Estimates for ideal, clean interfaces

- TaSb$_{2}$(20-1)/CdP$_{2}$(100): ML-estimated r2SCAN+rVV10 (remark: this method failed a lab check: work of separation) work of separation (WoS) 0.8 J m⁻²
- NiAl(111)/CuGaSe$_{2}$(110): ML-estimated r2SCAN+rVV10 (remark: this method failed a lab check: work of separation) work of separation (WoS) 1.7 J m⁻²
- MnP-structured NiSi(011)–Fe(110) interface: ML-estimated r2SCAN+rVV10 (remark: this method has passed no lab check, and failed one on pairs that react) interfacial cleavage energy 3.9 J m⁻²
- BaPd(010)/OsSb$_{2}$(010): ML-estimated r2SCAN+rVV10 (remark: this method failed a lab check: work of separation) work of separation (WoS) 1.4 J m⁻²
- rhombohedral InSe(0001)/NiBr$_{2}$(0001): ML-estimated r2SCAN+rVV10 work of separation (WoS) 0.2 J m⁻²
- tetragonal GeO$_{2}$(100)/BaCeO$_{3}$(010): ML-estimated r2SCAN+rVV10 work of separation (WoS) 1.1 J m⁻²
- V$_{3}$B$_{2}$(100)/YGe$_{3}$(001): ML-estimated r2SCAN+rVV10 work of separation (WoS) 3.2 J m⁻²
- Co$_{2}$FeAl(100)/YGe(001): ML-estimated r2SCAN+rVV10 work of separation (WoS) 3 J m⁻²
- ScB$_{2}$(10-11)/AlP(110): ML-estimated r2SCAN+rVV10 (remark: this method failed a lab check: work of separation) work of separation (WoS) 1.8 J m⁻²
- Pnma ZrGe(001) on Pnma ScAlO3(100): ML-estimated r2SCAN+rVV10 (remark: this method failed a lab check: work of separation) work of separation (WoS) 1.4 J m⁻²
- rhombohedral MoS$_{2}$(0001)/AlGaAs$_{2}$(112) [zincblende (110)]: ML-estimated r2SCAN+rVV10 work of separation (WoS) 0.3 J m⁻²
- Ru(10-11)/Pd$_{2}$Si(11-21): ML-estimated r2SCAN+rVV10 work of separation (WoS) 4.2 J m⁻²
- Er(0001)/tetragonal ZrO$_{2}$(101): ML-estimated r2SCAN+rVV10 (remark: this method failed a lab check: work of separation) work of separation (WoS) 2.3 J m⁻²
- ScAl$_{3}$(110)/RbAu(110): ML-estimated r2SCAN+rVV10 (remark: this method failed a lab check: work of separation) work of separation (WoS) 1.3 J m⁻²
- MgAg(110)/InP(110): ML-estimated r2SCAN+rVV10 (remark: this method failed a lab check: work of separation) work of separation (WoS) 1.4 J m⁻²
- Nb$_{3}$B$_{4}$(001)/PrMg(110): ML-estimated r2SCAN+rVV10 work of separation (WoS) 3 J m⁻²
- Fm-3m Ca(110) on P63/mmc C(0001): ML-estimated r2SCAN+rVV10 work of separation (WoS) 0.8 J m⁻²
- YAg(100)/CaAgAs(10-10): ML-estimated r2SCAN+rVV10 (remark: this method failed a lab check: work of separation) work of separation (WoS) 2.5 J m⁻²
- Ti$_{3}$Al(0001)/NiSb(0001): ML-estimated r2SCAN+rVV10 work of separation (WoS) 4.1 J m⁻²
- Sb(01-15)/Bi(01-12): ML-estimated r2SCAN+rVV10 work of separation (WoS) 0.6 J m⁻²
- Ba$_{2}$In$_{2}$O$_{5}$(100)/InGaSb$_{2}$(112) [zincblende (110)]: ML-estimated r2SCAN+rVV10 work of separation (WoS) 2 J m⁻²
- ruthenium diboride-structured RuB$_{2}$(110)–La(001) interface: ML-estimated r2SCAN+rVV10 (remark: this method has passed no lab check, and failed one on pairs that react) interfacial cleavage energy 2.8 J m⁻²
- HfH$_{2}$(112)/Na$_{3}$OCl(100): ML-estimated r2SCAN+rVV10 (remark: this method failed a lab check: work of separation) work of separation (WoS) 2 J m⁻²
- Ca(100)/ScPt(111): ML-estimated r2SCAN+rVV10 work of separation (WoS) 2.4 J m⁻²